Surrogate-model predictions (not first-principles results).

tetragonal LiOH(001) on top of trigonal Se(10-10) by ML-r²SCAN+rVV10 with HSE06 band edges → valence offset (film less substrate) -1.3 eV
tetragonal praseodymium cuprate (Pr2CuO4) (P42/mmc, No. 131) by ML-r2SCAN meta-GGA → shear modulus 60 GPa
ML MoSSe (Se side down) on a Mo(110) electrode by ML-r²SCAN+rVV10 with HSE06 band edges (remark: this method failed a lab check) → electron barrier 0.9 eV
amorphous Si81Al10Zr9 oxide by ML-r²SCAN+rVV10 (remark: a learned potential made the glass) → formation energy -3.0 eV/atom
monoclinic ScHf2Ti6N11 (C2/m, No. 12), Sc and Ti on each other's sites, charge: 0 by ML-r2SCAN meta-GGA → energy to exchange two nearby atoms -0.4 eV
triclinic Zr6PtO (P-1, No. 2) by ML-r2SCAN meta-GGA → shear modulus 53 GPa
In0.3125Al0.1875Ga0.5As/In0.1875Al0.75Ga0.0625As0.6875Sb0.3125 heterojunction, pseudomorphic on InP(001) by ML-HSE06 + SOC (remark: this method failed a lab check) → electron barrier from the first layer into the second 0.7 eV
Pt3Ga on Ga2AsP(001) by ML-r2SCAN meta-GGA → interface energy 0.3 J/m²
La2Rh3AgP4 (P-4m2) by ML-r2SCAN meta-GGA → plasma frequency 3.7 eV
SiSn4AsSe5 (Cm) by ML-r²SCAN+rVV10 → formation energy -0.3 eV/atom
rhombohedral NbMnP3O11 (R-3c, No. 167), neutral niobium vacancy, under niobium-rich conditions by ML-r2SCAN meta-GGA → formation energy 14.5 eV
rhombohedral YMgPd4Sn2(11-20) surface (R-3m, No. 166) by ML-RPBE → adsorption energy of S by RPBE -1.7 eV